Properties predicted by machine learning for real and hypothetical materials.

## ScIr2B2(110) surface [Fddd]
an ML model of the study of adsorption in HSE06 (starting from r2SCAN's structures) results
HSE06 ΔE_ads(O): -1.6 eV

## Ag13Au2(101) surface [P-1]
ML-RPBE results
RPBE-calculated adsorption energy E_ads for CH3: 1.3 eV